# ML estimates (not calculations)

With ML-r2SCAN+rVV10, we obtain for monolayer SnO on Al(110) an unrelaxed W_sep of 0.63 J m-2.

Calculations on one antimony and one gallium atom with their lattice sites swapped in In6Ga7SbP14 (R3) (charge: 0) with ML-r2SCAN meta-GGA yield a formation energy of a close antisite pair of 1.22 eV.

Calculations on LaSi/Ge(001) with ML-r2SCAN meta-GGA yield an interface energy per unit area of -0.28 J m-2.

Calculations on a substitutional oxygen impurity at the phosphorus site in Be2Ge2AsP3 (Pc) with ML-r2SCAN with HSE06 band edges (remark: further charges may be stable) yield a (0/1-) thermodynamic transition level above the valence band edge of 0.77 eV.

Calculations on a Mn30Ga7FeGe22(101) slab (I4mm) with ML-r2SCAN meta-GGA yield a CO adsorption energy (r2SCAN) of -1.58 eV.

Calculations on HfTe6 (Cmcm) with ML-r2SCAN meta-GGA yield a predicted VBM–CBM gap of 0.00 eV.

Calculations on amorphous Al65Mg35 oxynitride with 11% N with an ML model of a learned potential yield a specific mass of 2.87 g/cm3.

Calculations on a Fe7Co2SiSnPb(100) slab (Pm) with ML-r2SCAN meta-GGA yield a surface energy γ of 1.06 J m-2.

Calculations on LaRu2Al2Ge (P4/mmm) with ML-r2SCAN meta-GGA (remark: without LO-TO splitting) yield a top zone-centre optical mode of 360 cm^-1.

With ML-r2SCAN0, we obtain for Ca9Si3GeO17 (Fdd2) (remark: without LO-TO splitting) a top zone-centre optical mode of 1019 cm^-1.

With ML-r2SCAN+rVV10, we obtain for a C8H17NO8(010) slab (P-1) a surface energy γ of 0.21 J m-2.

Calculations on C8H4FN3O3 (P-1) with ML-r2SCAN+rVV10 yield an effective mass (holes) of 6.7 m_e.

With ML-r2SCAN+rVV10, we obtain for Pbca PdSe2(001) on F-43m ZnS(110) (remark: this method failed a lab check) a work per unit area to separate the interface into two free surfaces of 0.32 J m-2.

With ML-HSE06 hybrid DFT, we obtain for a (001) slab of Al2Ge2O7(O2) (C2/c) (from the bulk band edges) an ionization energy of 8.99 eV.

Calculations on a CsMnO2(010) slab (P-1) (from the bulk band edges) with ML-r2SCAN+U yield an ionization energy of 2.61 eV.

Calculations on KSi3As3 (Pbam) with ML-r2SCAN meta-GGA yield an effective mass (holes) of 0.86 m_e.